# Properties predicted by machine learning for possibly hypothetical materials (not calculations)

ML-r²SCAN predicts that CaCrO4 (Immm) has a ⟨ω_ph⟩ of 397 cm^-1.

ML-HSE gives the H interstitial in hexagonal tungsten bronze-type AlF3 (remark: further charges may be stable) an E_CBM - E(0/-1) of 3.01 eV.